Surrogate-model predictions

At the ML-estimated r²SCAN+rVV10 level, a film of Na(110) on Ti-terminated Ti<sub>2</sub>SC(0001) (211 MAX type) (remark: this method has passed no lab check, and failed one on pairs that react) shows an interfacial work of separation of 1.24 J/m2.

According to ML-estimated r²SCAN+rVV10, delafossite PtCoO<sub>2</sub>(0001) on a cubic SrTiO<sub>3</sub>(100) substrate (remark: this method failed a lab check: work of separation) has an interfacial work of separation of 3.01 J/m2.

At the ML-estimated r²SCAN+rVV10 level, R-3m Sb2Te3(0001) on R-3c AlF3(10-11) shows an interfacial work of separation of 0.21 J/m2.

According to ML-estimated r²SCAN+rVV10, fluorite-type NiSi<sub>2</sub>(111) on a cubic GaN(111)A substrate (remark: this method failed a lab check: work of separation) has an interfacial work of separation of 2.76 J/m2.

According to ML-estimated r²SCAN+rVV10, fcc Cu(111) on a cubic LaMg(100) substrate has an interfacial work of separation of 2.46 J/m2.

According to ML-estimated r²SCAN+rVV10, cubic ZnS(110) on a rhombohedral GeTe(11-20) substrate has an interfacial work of separation of 0.28 J/m2.

At the ML-estimated r²SCAN+rVV10 level, B2 ErMg(100) on a cubic NiAl(110) substrate shows an interfacial work of separation of 2.79 J/m2.

At the ML-estimated r²SCAN+rVV10 level, hexagonal Ti(10-11) on a β-W(100) substrate shows an interfacial work of separation of 5.68 J/m2.

According to ML-estimated r²SCAN+rVV10, Mg(0001) on SnO2-ended BaSnO3(001) (cubic perovskite structure) (remark: this method failed a lab check: a work of adhesion's change between two substrates) has an interfacial work of separation of 2.02 J/m2.

According to ML-estimated r²SCAN+rVV10, orthorhombic MgB<sub>4</sub>(001) on an orthorhombic BaPdS<sub>2</sub>(010) substrate has an interfacial work of separation of 1.25 J/m2.

At the ML-estimated r²SCAN+rVV10 level, orthorhombic Ti<sub>3</sub>B<sub>4</sub>(001) on a rhombohedral AlF<sub>3</sub>(11-20) substrate (remark: this method failed a lab check: work of separation) shows an interfacial work of separation of 1.11 J/m2.

According to ML-estimated r²SCAN+rVV10, hexagonal LaGa<sub>2</sub>(10-12) on a sulvanite-type Cu<sub>3</sub>TaTe<sub>4</sub>(110) substrate (remark: this method failed a lab check: work of separation) has an interfacial work of separation of 1.34 J/m2.